{"compound": "Zr8O2N3", "space_group": "C2/m, no. 12", "system": "(010)-oriented surface", "method": "ML-r²SCAN", "E_vac − EF [eV]": 3.1}
{"compound": "Ti6Au2N5", "space_group": "R-3m, no. 166", "system": "(0001)-oriented surface", "method": "ML-r²SCAN", "surface energy σ [J/m2]": 0.9}
{"compound": "YZrFeSb2", "space_group": "C2/m", "method": "ML-r²SCAN", "free-carrier plasma frequency [eV]": 1.7}
{"compound": "BaSnO3/SrZr0.75Hf0.25O3, pseudomorphic on PbHfO3(001)", "method": "an ML model of a dielectric-dependent hybrid + SOC", "remark": "this method failed a lab check", "Ev(BaSnO3) - Ev(SrZr0.75Hf0.25O3) [eV]": 0.0}
{"compound": "P21/c SrBiO3 (010) covered by Pnma GeS (100), lattice match 2", "method": "ML-r2SCAN+rVV10 with HSE06 band edges", "Ev(GeS) - Ev(SrBiO3) [eV]": 0.5}
{"compound": "CuPt2Si", "space_group": "C2/m, no. 12", "method": "ML-r²SCAN", "free-carrier plasma frequency [eV]": 5.3}
{"compound": "HgTe2O5", "space_group": "Pbcn, no. 60", "method": "ML-r²SCAN", "bulk modulus B [GPa]": 41}
{"compound": "ordered Hg0.25Zn0.75O", "space_group": "Pmn21, no. 31", "system": "neutral zinc vacancy (V_Zn), zinc chemical potential at its upper limit", "method": "ML-r²SCAN", "energy of formation [eV]": 5.9}
{"compound": "amorphous SiO2/HfO2 stack with an oxide layer whose cations are 50% boron and 50% phosphorus", "method": "ML-r²SCAN", "remark": "a learned potential made the glass; this method failed a lab check; the HfO2 is largely crystalline", "ΔVth [V]": -0.36}
{"compound": "PrOCl", "space_group": "P4/nmm, no. 129", "system": "nitrogen substitutional on oxygen (N_O)", "method": "ML-HSE", "remark": "further charges may be stable; 4f levels left out", "acceptor level (0/−) above Ev [eV]": 2.2}
{"compound": "Cu", "space_group": "Im-3m", "system": "dilute Al solute", "method": "ML-r²SCAN", "solution energy E_sol (elemental solute reference) [eV]": -0.7}
{"compound": "LaIr2 contact to AlN (0001)", "method": "ML-r2SCAN with HSE06 band edges", "remark": "this method failed a lab check", "n-SBH [eV]": 3.0}
{"compound": "bilayer GeTe", "method": "ML-r2SCAN+rVV10", "remark": "this method failed a lab check", "work of separation W_sep [J/m2]": 0.34}
{"compound": "PdSc2YO", "space_group": "P4/mmm, no. 123", "system": "(110)-oriented surface", "method": "ML-r²SCAN", "Ead of H using r²SCAN [eV]": -1.1}
{"compound": "P in Pd at 850 K", "method": "ML-r²SCAN", "intergranular segregation free energy [eV]": -1.2}
{"compound": "Ag (001)/NaCl (110) (rock salt type) stack", "method": "ML-r2SCAN+rVV10", "remark": "this method failed a lab check", "W_sep [J/m2]": 0.5}
{"compound": "Ca3Ba2As3", "space_group": "P63/mcm, no. 193", "method": "ML-HSE", "predicted VBM–CBM gap [eV]": 0.0}
{"compound": "ZnRhCoNb", "space_group": "F-43m, no. 216", "method": "ML-r²SCAN", "predicted VBM–CBM gap [eV]": 0.0}
{"compound": "amorphous Hf87Zr13 oxynitride with 76% N", "method": "ML-r²SCAN", "remark": "a learned potential made the glass", "static dielectric constant": 27}
{"compound": "MnScTh4N4", "space_group": "I-42m, no. 121", "method": "ML-r²SCAN", "G-modulus [GPa]": 69}
{"compound": "ordered Sr3P1.5As0.5", "space_group": "R-3c, no. 167", "method": "ML-r²SCAN", "high-frequency dielectric constant ε∞ (r2SCAN)": 6.1}
{"compound": "Sc2YAl", "space_group": "Fm-3m", "method": "ML-r²SCAN", "ΔHf [eV atom⁻¹]": -0.2}
{"compound": "HfO2/RuSr interface", "method": "ML-r²SCAN", "remark": "a learned potential made the glass", "unrelaxed W_sep [J/m2]": 2.3}
{"compound": "Fr2Hg3Sn2S8", "space_group": "P-1", "method": "ML-r2SCAN+rVV10", "bulk modulus B [GPa]": 20}
{"compound": "MnFe2S4", "space_group": "I-42m", "method": "ML-r2SCAN and r2SCAN+rVV10", "ε(0)": 11}
{"compound": "Al2Sr5Se8", "space_group": "Cmcm, no. 63", "method": "ML-r2SCAN+rVV10", "predicted VBM–CBM gap [eV]": 2.8}
{"compound": "Ni6Lu2Ge", "space_group": "C2/m, no. 12", "method": "ML-r²SCAN", "free-carrier plasma frequency [eV]": 3.3}
{"compound": "BaSi6 on Si(001), with segregated W", "method": "ML-r2SCAN with HSE06 band edges", "remark": "this method failed a lab check", "n-SBH [eV]": 0.5}
{"compound": "ordered B2Ga0.75Al0.25P3", "space_group": "I-4, no. 82", "system": "(103)-oriented surface", "method": "ML-r²SCAN", "surface energy σ [J/m2]": 1.6}
{"compound": "amorphous B2O3-doped SiO2 (16.3 mol% B2O3)", "method": "ML-r²SCAN", "remark": "a learned potential made the glass", "static dielectric constant": 3.7}
{"compound": "AuTcLa4", "space_group": "C2/c, no. 15", "method": "ML-r²SCAN", "predicted VBM–CBM gap [eV]": 0.0}
{"compound": "SnCaO3", "space_group": "Pm, no. 6", "system": "neutral tin vacancy (V_Sn), tin chemical potential at its upper limit", "method": "ML-r²SCAN", "energy of formation [eV]": 10.7}